Rough figures, taken from calculations and perturbed at random

1. m-HfO2, Ti at a Hf site beside In replacing a Hf atom: approximate HSE06 binding energy of the -3 complex 0.16 eV
2. crystalline InGaZnO4, with Ga and Zn ordered in rows, Na_i in charge state +1: approximate r2SCAN energy barrier for diffusion (excluding formation) (along [0 1 0]) 0.92 eV
3. wurtzite AlN (P63mc), complex of O in place of one N atom and Zr replacing an Al atom: approximate HSE06 transition level above valence band (-1/-2) 5.13 eV
4. monoclinic ZrO2 (P21/c), F_O-N_O pair: approximate HSE06 charge transition level (+3/0) below the conduction band minimum 3.51 eV
5. hexagonal La2O3, O atom at an interstitial site beside Hf on the La site: approximate HSE06 fixed-charge binding energy (q = +1) 0.33 eV
6. α-quartz SiO2 (P3221), Sn_Si-Zr_Si complex: approximate HSE06 (remark: the host may rearrange around Sn_Si–Zr_Si(-1)) energy released by the reaction Sn_Si(-1) + Zr_Si(0) → Sn_Si–Zr_Si(-1) -0.48 eV
7. α-Al2O3, nearest-neighbour configuration of the F_O substitutional defect and Ti substituting for Al: approximate HSE06 binding energy (positive if they attract) (F_O(-1) + Ti_Al(-1) → F_O–Ti_Al(-2)) 1.01 eV
8. ZB GaAs, substitutional Be on the Ga site as a nearest neighbour of a vacant Ga site: approximate HSE06 (remark: Be_Ga–v_Ga can rearrange into a lower defect; v_Ga can rearrange into a lower defect) pair binding energy at total charge -2 -0.07 eV
9. wurtzite ZnO, Na on the Zn site beside Cu substituting for Zn: approximate HSE06 transition level above valence band (0/-1) 1.04 eV
10. hexagonal BN, substitutional N on the B sublattice beside Al in place of one B atom: approximate HSE06 (remark: some electrons of Al_B–N_B(-2) may be the host's own; the host may rearrange around Al_B–N_B(-2)) 0/-2 thermodynamic level (from VBM) 5.19 eV
11. β-Ga2O3, complex of Ge replacing a Ga atom and Zn replacing a Ga atom: approximate HSE06 CBM-referenced depth of ε(+1/0) 3.41 eV
12. litharge-type SnO, C on the O site paired with a O vacancy with charge 0: approximate HSE06 migration barrier (within the (0 0 1) plane) 1.04 eV
13. hexagonal GeO2, Y occupying one Ge site adjacent to the O vacancy: approximate HSE06 (remark: a lower state of Y_Ge–v_O(+2) may be missing) +2/+1 transition level relative to the CBM (downward) 4.24 eV
14. 3C-SiC (F-43m), complex of P at a Si site and a Si vacancy: approximate HSE06 (remark: P_Si–v_Si can rearrange into a lower defect; v_Si can rearrange into a lower defect) pair binding energy for a Fermi level at mid-gap 0.35 eV
15. CaF2 (Fm-3m), La replacing a Ca atom: approximate HSE06 transition level below conduction band (+1/0) 0.76 eV
16. bixbyite Sc2O3, Sn interstitial [+4]: approximate r2SCAN migration energy (in all three dimensions) 2.44 eV
17. SnO2, W(i) with charge +6, rutile: approximate r2SCAN (remark: r2SCAN's barrier changed by -0.32 eV from the smaller supercell to the larger, so it may not be converged in the cell's size; In r2SCAN another form that isn't compact lies up to 0.2 eV below the one that the barrier counts from; The lowest form's or the saddle's largest moves, in the smaller cell and then in HSE06, add up to over 0.8 Å, so HSE06's value is less sure) migration enthalpy (within the (0 0 1) plane) 1.26 eV
18. HfZrO4 (Pc), Sc_Hf substitutional defect as a nearest neighbour of Y substituting for Zr, an ordered alloy: approximate HSE06 (remark: the host may rearrange around Sc_Hf–Y_Zr(+1); the host may rearrange around Sc_Hf(+1)) binding energy (positive if they attract) (Sc_Hf(+1) + Y_Zr(0) → Sc_Hf–Y_Zr(+1)) 1.19 eV
19. silicon, Al_Si-B_Si pair: approximate HSE06 ε(-1/-2) referenced to the valence band edge -0.16 eV
20. β-Si3N4 (P63/m), C at a N site next to substitutional P on the Si sublattice: approximate HSE06 binding energy (positive if they attract) (C_N(0) + P_Si(+1) → C_N–P_Si(+1)) 0.68 eV
21. tetragonal SrTiO3, Na on the Sr site paired with Sc on the Ti site: approximate HSE06 (remark: sensitive to the host's soft mode; the perfect host can distort, which the reference lacks) binding energy (Fermi level at mid-gap) 0.2 eV
22. ZrSiO4 (I41/amd), Ni migration by the interstitial mechanism, zircon-type, charge 0: approximate r2SCAN migration energy (along [0 0 1]) 0.42 eV
23. wurtzite GaN, vacant Ga site directly beside F substituting for N: approximate HSE06 energy released by the reaction F_N(+2) + v_Ga(0) → F_N–v_Ga(+2) 1.95 eV
24. rhombohedral LaAlO3, V_O vacancy beside a F atom occupying an O site: approximate HSE06 binding energy, neutral complex from neutral partners 0.09 eV
25. sinoite (Si2N2O), nearest-neighbour configuration of O on the N sublattice and an empty Si lattice site: approximate HSE06 (remark: O_N–v_Si can rearrange into a lower defect; v_Si(-3) may not be converged; v_Si can rearrange into a lower defect) defect-pair binding energy for O_N(+1) + v_Si(-3) → O_N–v_Si(-2) 4.38 eV
26. CdTe (F-43m), Zr interstitial in the +4 charge state, zinc-blende: approximate r2SCAN kinetic barrier to long-range diffusion (in all three dimensions) 1.56 eV
27. fcc Pt, Pt-site W with an adjacent Pt vacancy: approximate r2SCAN rate-limiting migration barrier (in all three dimensions) 2.73 eV
28. TiSi2, Zn on Ti moving with a neighbouring V_Ti, C54: approximate r2SCAN migration enthalpy (along [1 0 -1]) 4.28 eV
29. ZnS, vacancy-assisted Cd on Zn sites (with V_Zn), q = -2, zinc-blende: approximate r2SCAN energy barrier for diffusion (excluding formation) (in all three dimensions) 1.76 eV
30. Y2O3 (Ia-3), vacancy-mediated C diffusion, bixbyite, on O's site, paired with a vacancy of O, charge 0: approximate r2SCAN migration barrier (in all three dimensions) 2.31 eV
31. bulk 2H-MoS2, molybdenum vacancy next to a vacancy on the molybdenum site: approximate HSE06 (remark: v_Mo–v_Mo can rearrange into a lower defect) neutral-state association energy 3.11 eV
32. ZnTe (F-43m), nearest-neighbor pair of a H atom at an interstitial site and a vacant Te site: approximate HSE06 (remark: v_Te–H_i can rearrange into a lower defect; v_Te can rearrange into a lower defect) binding energy with the Fermi level at the valence band's top 0.38 eV